Within ML-r2SCAN+rVV10 with HSE06 band edges, a Cu(100) contact to monolayer PdSe$_{2}$ (remark: this method failed a lab check) is found to have an electron barrier of 0.89 eV.
Within ML-r2SCAN+rVV10 with HSE06 band edges, a Mo(111) contact to monolayer antimonene (remark: this method failed a lab check) is found to have an electron barrier of 1.03 eV.
Within ML-r2SCAN+rVV10 with HSE06 band edges, a Cu$_{3}$Au(111) contact to monolayer HfS$_{2}$ (remark: this method failed a lab check) is found to have an electron barrier of 0.27 eV.
monolayer HfS2 on V(110) was studied in ML-r2SCAN+rVV10 with HSE06 band edges (remark: this method failed a lab check), where its electron barrier equals 0.50 eV.
Within ML-r2SCAN+rVV10 with HSE06 band edges, a Cr(100) contact to monolayer InSe (remark: this method failed a lab check) is found to have an electron barrier of 1.09 eV.
Within ML-r2SCAN+rVV10 with HSE06 band edges, a Cu(110) contact to monolayer GaS (remark: this method failed a lab check) is found to have an electron barrier of 0.51 eV.
Within ML-r2SCAN+rVV10 with HSE06 band edges, a VN(100) contact to monolayer PtSe$_{2}$ (remark: this method failed a lab check) is found to have an electron barrier of 0.52 eV.
a Zn(10$\bar{1}$0) contact to monolayer Bi$_{2}$Se$_{3}$ was studied in ML-r2SCAN+rVV10 with HSE06 band edges (remark: this method failed a lab check), where its electron barrier equals -0.78 eV.
monolayer PtTe2 on Sb(0001) was studied in ML-r2SCAN+rVV10 with HSE06 band edges (remark: this method failed a lab check), where its electron barrier equals 0.41 eV.
a ZrTe$_{2}$ contact to monolayer BiOBr was studied in ML-r2SCAN+rVV10 with HSE06 band edges (remark: this method failed a lab check), where its electron barrier equals 0.13 eV.
Within ML-r2SCAN+rVV10 with HSE06 band edges, a Rh(100) contact to monolayer Bi$_{2}$Te$_{3}$ (remark: this method failed a lab check) is found to have an electron barrier of -0.51 eV.
monolayer ZrSe2 on Nb2CS2 was studied in ML-r2SCAN+rVV10 with HSE06 band edges (remark: this method failed a lab check), where its electron barrier equals 0.74 eV.
a NiAl(110) contact to monolayer GaSe was studied in ML-r2SCAN+rVV10 with HSE06 band edges (remark: this method failed a lab check), where its electron barrier equals 1.03 eV.
a NbN(100) contact to monolayer WSSe (Se side down) was studied in ML-r2SCAN+rVV10 with HSE06 band edges (remark: this method failed a lab check), where its electron barrier equals 0.35 eV.
Within ML-r2SCAN+rVV10 with HSE06 band edges, a Pd(110) contact to monolayer TiS$_{3}$ (remark: this method failed a lab check) is found to have an electron barrier of 0.35 eV.
Within ML-r2SCAN+rVV10 with HSE06 band edges, a Mo(111) contact to monolayer SnSe (remark: this method failed a lab check) is found to have an electron barrier of 0.62 eV.